Bi₂TeO₆(110) [Cmce] with a SrCl₂(110) [Fm3̄m] overlayer
functional: ML-r2SCAN+rVV10 with HSE06 band edges
valence offset (film less substrate): -0.30 eV

KHgF₃(100) [Pm3̄m] with a Ba₂PbO₄(001) [I4/mmm] overlayer, fit 2
functional: ML-r2SCAN+rVV10 with HSE06 band edges
valence offset (film less substrate): 0.36 eV

BaTi₂O₅(101̄) [C2] with a ScAlO₃(100) [Pnma] overlayer
functional: ML-r2SCAN+rVV10 with HSE06 band edges
valence offset (film less substrate): -0.60 eV

Pmmn CrSBr(001) on Fm-3m HfO2(110)
functional: ML-r2SCAN+rVV10 with HSE06 band edges
valence offset (film less substrate): -0.54 eV

Cmcm AgCuS(100) on R-3m Ca2PI(10-14), fit 2
functional: ML-r2SCAN+rVV10 with HSE06 band edges
valence offset (film less substrate): 0.26 eV

MgMoO₄(110) [C2/m] with a Si₂N₂O(110) [Cmc2₁] overlayer
functional: ML-r2SCAN+rVV10 with HSE06 band edges
valence offset (film less substrate): 1.50 eV

CuInSe₂(103) [I4̄2d] with a MoTe₂(0001) [P6₃/mmc] overlayer, fit 2
functional: ML-r2SCAN+rVV10 with HSE06 band edges
valence offset (film less substrate): 0.13 eV

P-3m1 BaMg2P2(10-11) on I41/amd BaCu2O2(001)
functional: ML-r2SCAN+rVV10 with HSE06 band edges
valence offset (film less substrate): 0.99 eV

Ge₂Sb₂Te₅(0001) [P3̄m1] with a SrSnO₃(001) [Pnma] overlayer
functional: ML-r2SCAN+rVV10 with HSE06 band edges
valence offset (film less substrate): -2.79 eV

Fddd BaAu2P4(001) on R-3m B(11-20), fit 2
functional: ML-r2SCAN+rVV10 with HSE06 band edges
valence offset (film less substrate): -0.62 eV

LiCoO₂(101̄4) [R3̄m] with a MgS(100) [Fm3̄m] overlayer
functional: ML-r2SCAN+rVV10 with HSE06 band edges
valence offset (film less substrate): 0.50 eV

I-42d CuAlS2(110) on F-43m BeTe(110)
functional: ML-r2SCAN+rVV10 with HSE06 band edges
valence offset (film less substrate): -0.85 eV